Estimates from a network trained on simulations for possibly hypothetical materials (not first-principles results)

Ra2CaOsO6 [F-43m] / ML-r²SCAN (remark: without LO-TO splitting) / highest phonon wavenumber at q = 0 (without LO–TO splitting): 764 cm⁻¹
monoclinic Rb2K(CO3)2 [C2/m, no. 12] / ML-r²SCAN (remark: without LO-TO splitting) / highest phonon wavenumber at q = 0 (without LO–TO splitting): 1379 cm⁻¹
monoclinic NiRhBO5 [Cc, no. 9] / ML-r2SCANh (remark: without LO-TO splitting) / highest phonon wavenumber at q = 0 (without LO–TO splitting): 1035 cm⁻¹
monoclinic Hf5C4O [C2/m, no. 12] / ML-r²SCAN (remark: without LO-TO splitting) / highest phonon wavenumber at q = 0 (without LO–TO splitting): 663 cm⁻¹
tetragonal BaCoSn [P4/nmm, no. 129] / ML-r²SCAN (remark: without LO-TO splitting) / highest phonon wavenumber at q = 0 (without LO–TO splitting): 195 cm⁻¹
cubic K2NaAgF6 [Fm-3m, no. 225] / ML-r²SCAN (remark: without LO-TO splitting) / highest phonon wavenumber at q = 0 (without LO–TO splitting): 520 cm⁻¹
monoclinic Ca2LaNbAgRuO10 [C2, no. 5] / ML-r²SCAN (remark: without LO-TO splitting) / highest phonon wavenumber at q = 0 (without LO–TO splitting): 756 cm⁻¹
cubic TiInNiAl [F-43m, no. 216] / ML-r²SCAN (remark: without LO-TO splitting) / highest phonon wavenumber at q = 0 (without LO–TO splitting): 291 cm⁻¹
triclinic Y2CoNi2SeO8 [P-1, no. 2] / ML-r2SCAN+U (remark: without LO-TO splitting) / highest phonon wavenumber at q = 0 (without LO–TO splitting): 696 cm⁻¹
tetragonal MnTi2S6 [P-4m2, no. 115] / ML-r2SCAN+rVV10 (remark: without LO-TO splitting) / highest phonon wavenumber at q = 0 (without LO–TO splitting): 401 cm⁻¹
orthorhombic SrCd3Ir10O21 [Pnma, no. 62] / ML-r2SCAN+U (remark: without LO-TO splitting) / highest phonon wavenumber at q = 0 (without LO–TO splitting): 719 cm⁻¹
Tl2CdSiTe4 [Pa-3] / ML-r2SCAN+rVV10 (remark: without LO-TO splitting) / highest phonon wavenumber at q = 0 (without LO–TO splitting): 341 cm⁻¹
monoclinic Ca2Al2GeBi2O10 [C2/c, no. 15] / ML-r2SCAN+U (remark: without LO-TO splitting) / highest phonon wavenumber at q = 0 (without LO–TO splitting): 874 cm⁻¹
monoclinic LaSc7As8S24 [P2_1/m, no. 11] / ML-r2SCANh (remark: without LO-TO splitting) / highest phonon wavenumber at q = 0 (without LO–TO splitting): 418 cm⁻¹
tetragonal FeGeBiO6 [P4_2nm, no. 102] / ML-r2SCAN+U (remark: without LO-TO splitting) / highest phonon wavenumber at q = 0 (without LO–TO splitting): 737 cm⁻¹
AgCo2P3O10 [P21/m] / ML-r2SCAN+U (remark: without LO-TO splitting) / highest phonon wavenumber at q = 0 (without LO–TO splitting): 1234 cm⁻¹
monoclinic BaSc2Se4 [P2/m, no. 10] / ML-r2SCAN+rVV10 (remark: without LO-TO splitting) / highest phonon wavenumber at q = 0 (without LO–TO splitting): 278 cm⁻¹
orthorhombic Sr(OH)F [Pmn2_1, no. 31] / ML-r²SCAN (remark: without LO-TO splitting) / highest phonon wavenumber at q = 0 (without LO–TO splitting): 3641 cm⁻¹
La2CaPtO6 [P21/c] / ML-r²SCAN (remark: without LO-TO splitting) / highest phonon wavenumber at q = 0 (without LO–TO splitting): 644 cm⁻¹
hexagonal K2Si4O9 [P6_3/m, no. 176] / ML-HSE (remark: without LO-TO splitting) / highest phonon wavenumber at q = 0 (without LO–TO splitting): 1200 cm⁻¹
orthorhombic SrCa3Cr4O16 [Cmcm, no. 63] / ML-r²SCAN (remark: without LO-TO splitting) / highest phonon wavenumber at q = 0 (without LO–TO splitting): 1002 cm⁻¹
rhombohedral MgGa2S4 [R-3m, no. 166] / ML-r2SCAN+rVV10 (remark: without LO-TO splitting) / highest phonon wavenumber at q = 0 (without LO–TO splitting): 467 cm⁻¹
monoclinic CaSc2Te4 [P2/m, no. 10] / ML-r2SCAN+rVV10 (remark: without LO-TO splitting) / highest phonon wavenumber at q = 0 (without LO–TO splitting): 254 cm⁻¹
cubic Ba2LaNbO6 [Pm-3, no. 200] / ML-r²SCAN (remark: without LO-TO splitting) / highest phonon wavenumber at q = 0 (without LO–TO splitting): 778 cm⁻¹
monoclinic RaTiO3 [P2, no. 3] / ML-r²SCAN (remark: without LO-TO splitting) / highest phonon wavenumber at q = 0 (without LO–TO splitting): 749 cm⁻¹
orthorhombic Al2SiF6 [Fmmm, no. 69] / ML-r2SCAN+rVV10 (remark: without LO-TO splitting) / highest phonon wavenumber at q = 0 (without LO–TO splitting): 786 cm⁻¹
monoclinic K5ErPtF12 [Pc, no. 7] / ML-r²SCAN (remark: without LO-TO splitting) / highest phonon wavenumber at q = 0 (without LO–TO splitting): 570 cm⁻¹
monoclinic Tl2CoMnO6 [P2_1/c, no. 14] / ML-r2SCAN+U (remark: without LO-TO splitting) / highest phonon wavenumber at q = 0 (without LO–TO splitting): 608 cm⁻¹
tetragonal K2WBr2Cl4 [I4/m, no. 87] / ML-r2SCAN+U (remark: without LO-TO splitting) / highest phonon wavenumber at q = 0 (without LO–TO splitting): 316 cm⁻¹
cubic SrPtTe [P2_13, no. 198] / ML-r²SCAN (remark: without LO-TO splitting) / highest phonon wavenumber at q = 0 (without LO–TO splitting): 169 cm⁻¹
monoclinic Mg2Br5Cl [C2, no. 5] / ML-r2SCANh (remark: without LO-TO splitting) / highest phonon wavenumber at q = 0 (without LO–TO splitting): 317 cm⁻¹
hexagonal CsSr3ErTe9S20 [P6_3/mmc, no. 194] / ML-r²SCAN (remark: without LO-TO splitting) / highest phonon wavenumber at q = 0 (without LO–TO splitting): 402 cm⁻¹